Machine-learning estimates, not calculations

We ran surrogate hybrid DFT (HSE06) on S on O's site next to Zn on O's site in InGaZnO4 (P2/m) (an ordered alloy) (remark: shallow levels aren't counted) and found that its transition level above valence band (+4/+2) is 1.25 eV. When an Ag$_\text{C}$-Be$_\text{i}$ pair in diamond (C) is calculated with ML-predicted hybrid DFT (HSE06) (remark: shallow levels aren't counted), the transition level above valence band (0/-1) is 2.22 eV. We ran surrogate hybrid DFT (HSE06) on interstitial sulfur (S$_\text{i}$) diffusion in SiC (No. 186) (4H, q=-2) and found that its migration barrier is 1.62 eV. When a Ca$_\text{Ga}$-Y$_\text{Ga}$ pair in zinc-blende GaP (No. 216) is calculated with ML-predicted hybrid DFT (HSE06), the binding energy (positive if they attract) (Ca_Ga(-1) + Y_Ga(0) → Ca_Ga–Y_Ga(-1)) is -0.09 eV. When a Hf$_\text{Ga}$-Sn$_\text{Ga}$ pair in wurtzite GaN (No. 186) is calculated with ML-estimated hybrid DFT (HSE06) (remark: shallow levels aren't counted), the transition level below conduction band (+1/0) is 0.03 eV. When a F$_\text{O}$-Cr$_\text{i}$ pair in tetragonal SnO is calculated with ML-predicted hybrid DFT (HSE06) (remark: shallow levels aren't counted), the transition level below conduction band (+2/+1) is 0.3 eV. We ran ML-predicted hybrid DFT (HSE06) on a Ga$_\text{W}$-Ti$_\text{W}$ pair in 2H-WS$_2$ (remark: shallow levels aren't counted) and found that its transition level above valence band (-2/-3) is 0.96 eV. When a B$_\text{Si}$-Va$_\text{Si}$ pair in alpha-quartz SiO$_2$ is calculated with ML-hybrid DFT (HSE06) (remark: shallow levels aren't counted), the transition level below conduction band (-3/-4) is 1.75 eV. We ran ML-estimated hybrid DFT (HSE06) on a N$_\text{O}$-W$_\text{Ti}$ pair in anatase TiO$_2$ and found that its binding energy (positive if they attract) (N_O(-1) + W_Ti(+1) → N_O–W_Ti(0)) is 0.38 eV. We ran estimated hybrid DFT (HSE06) on a Nb$_\text{Al}$-H$_\text{i}$ pair in wurtzite AlN (No. 186) (remark: shallow levels aren't counted) and found that its transition level above valence band (+1/0) is 3.76 eV. We ran estimated hybrid DFT (HSE06) on a Ta$_\text{B}$-Mn$_\text{i}$ pair in h-BN (No. 194) and found that its binding energy (positive if they attract) (Ta_B(0) + Mn_i(0) → Ta_B–Mn_i(0)) is 2.7 eV. We ran estimated DFT (r2SCAN) on interstitial boron (B$_\text{i}$) diffusion in Y$_2$O$_3$ (No. 206) (bixbyite, q=+3) and found that its migration barrier is 2.06 eV. When a Si$_\text{Ga}$-Ta$_\text{Ga}$ pair in beta-Ga$_2$O$_3$ (No. 12) is calculated with ML-estimated hybrid DFT (HSE06), the binding energy (positive if they attract) (between neutral defects) is 0.02 eV. We ran ML-estimated hybrid DFT (HSE06) on As on Hf's site next to Ba on Hf's site in monoclinic HfO2 (P21/c) (remark: shallow levels aren't counted) and found that its transition level above valence band (-1/-3) is 3.81 eV. We ran surrogate hybrid DFT (HSE06) on a Be$_\text{In}$-O$_\text{i}$ pair in cubic In$_2$O$_3$ (remark: shallow levels aren't counted) and found that its transition level below conduction band (+1/0) is 1.23 eV. When an As$_\text{In}$-O$_\text{P}$ pair in zinc-blende InP (No. 216) is calculated with ML-hybrid DFT (HSE06), the binding energy (positive if they attract) (As_In(0) + O_P(0) + e⁻ → As_In–O_P(-1)) is 1.22 eV. When a C$_\text{Zn}$-Cu$_\text{Zn}$ pair in wurtzite ZnO is calculated with surrogate hybrid DFT (HSE06) (remark: shallow levels aren't counted), the transition level above valence band (+1/0) is 2.44 eV. When a Ca$_\text{Si}$-Va$_\text{Si}$ pair in beta-Si$_3$N$_4$ (No. 176) is calculated with surrogate hybrid DFT (HSE06) (remark: shallow levels aren't counted), the transition level below conduction band (0/-1) is 4.04 eV. We ran ML-estimated hybrid DFT (HSE06) on a Ca$_\text{Al}$-O$_\text{Al}$ pair in α-Al$_2$O$_3$ (No. 167) and found that its binding energy (positive if they attract) (Ca_Al(0) + O_Al(+2) → Ca_Al–O_Al(+2)) is 1.83 eV. When Na on Ge's site next to Sn on Ge's site in alpha-quartz GeO2 (P3121) is calculated with ML-predicted hybrid DFT (HSE06), the binding energy (positive if they attract) (Na_Ge(0) + Sn_Ge(0) → Na_Ge–Sn_Ge(0)) is 0.65 eV. When a Sb$_\text{Ge}$-N$_\text{i}$ pair in zinc-blende Si$_{0.5}$Ge$_{0.5}$ (modeled as an ordered alloy) is calculated with surrogate hybrid DFT (HSE06), the binding energy (positive if they attract) (Sb_Ge(+1) + N_i(-1) → Sb_Ge–N_i(0)) is 0.55 eV. We ran ML-hybrid DFT (HSE06) on interstitial Cr next to interstitial H in 2H-WSe2 (P63/mmc) (remark: shallow levels aren't counted) and found that its transition level above valence band (0/-1) is 1.42 eV. When a S$_\text{O}$-Cu$_\text{i}$ pair in ordered Hf$_{0.5}$Zr$_{0.5}$O$_2$ (No. 7) (modeled as an ordered alloy) is calculated with ML-predicted hybrid DFT (HSE06), the binding energy (positive if they attract) (Fermi level at the conduction band's bottom) is 0.7 eV. We ran estimated hybrid DFT (HSE06) on a Si$_\text{Zr}$-C$_\text{i}$ pair in monoclinic ZrO$_2$ and found that its binding energy (positive if they attract) (Si_Zr(0) + C_i(-2) → Si_Zr–C_i(-2)) is 1.63 eV. We ran ML-estimated hybrid DFT (HSE06) on a Se$_\text{Sb}$-Se$_\text{Sb}$ pair in GaSb-I and found that its binding energy (positive if they attract) (Fermi level at the conduction band's bottom) is 0.1 eV. We ran estimated hybrid DFT (HSE06) on a C$_\text{i}$-Cu$_\text{i}$ pair in ceria (CeO$_2$) (No. 225) and found that its binding energy (positive if they attract) (C_i(+4) + Cu_i(+2) → C_i–Cu_i(+6)) is -0.74 eV. When a Ca$_\text{Sc}$-F$_\text{O}$ pair in C-type Sc$_2$O$_3$ is calculated with ML-predicted hybrid DFT (HSE06) (remark: shallow levels aren't counted), the transition level above valence band (+1/0) is 0.41 eV. We ran surrogate hybrid DFT (HSE06) on a Sc$_\text{Si}$-Cl$_\text{i}$ pair in diamond cubic Si (No. 227) and found that its binding energy (positive if they attract) (Sc_Si(-1) + Cl_i(+1) → Sc_Si–Cl_i(0)) is 1.12 eV. We ran ML-hybrid DFT (HSE06) on a Ti$_\text{Ga}$-W$_\text{Ga}$ pair in zinc-blende GaAs and found that its binding energy (positive if they attract) (Ti_Ga(0) + W_Ga(+1) → Ti_Ga–W_Ga(+1)) is 0.17 eV. We ran ML-DFT (r2SCAN) on Fe migration by the interstitial mechanism in SnO2 (P42/mnm) (rutile, charge +3) and found that its migration barrier is 0.53 eV. When a Ga$_\text{Ge}$-O$_\text{i}$ pair in diamond-cubic Ge (No. 227) is calculated with ML-hybrid DFT (HSE06), the binding energy (positive if they attract) (between neutral defects) is 0.12 eV. When interstitial hafnium (Hf$_\text{i}$) diffusion in Cu$_2$O (No. 224) (cuprite, q=+1) is calculated with ML-predicted hybrid DFT (HSE06), the migration barrier is 0.82 eV.